Machine-learning estimates, not calculations

* orthorhombic ScAlN2 (110) [wurtzite (10-10)] covered by tetragonal CuAlTe2 (110): ML-predicted r²SCAN+rVV10 ideal work of separation (W_sep) 1.1 J m-2
* tetragonal TaMoN (001) covered by hexagonal Ti (10-10): ML-predicted r²SCAN+rVV10 ideal work of separation (W_sep) 3.6 J m-2
* NbB (010)/Na (110) interface: ML-predicted r²SCAN+rVV10 (remark: this method has passed no lab check, and failed one on pairs that react) separation work 1.2 J m-2
* cubic AlSb (111)B covered by hexagonal TaS2 (0001): ML-predicted r²SCAN+rVV10 (remark: this method failed a lab check: work of separation) ideal work of separation (W_sep) 0.7 J m-2
* rhombohedral Ba3Nb2O8 (01-12) covered by tetragonal NbIr (110): ML-predicted r²SCAN+rVV10 (remark: this method failed a lab check: work of separation) ideal work of separation (W_sep) 1.6 J m-2
* monoclinic BaBiO3 (111) covered by hexagonal NbSe2 (0001): ML-predicted r²SCAN+rVV10 (remark: this method failed a lab check: work of separation) ideal work of separation (W_sep) 0.6 J m-2
* tetragonal ZrAl3 (001) covered by cubic LaRu2 (100): ML-predicted r²SCAN+rVV10 ideal work of separation (W_sep) 4 J m-2
* P63/mmc PdTe(10-11) on I4/mmm Pt2Si(101): ML-predicted r²SCAN+rVV10 ideal work of separation (W_sep) 1.9 J m-2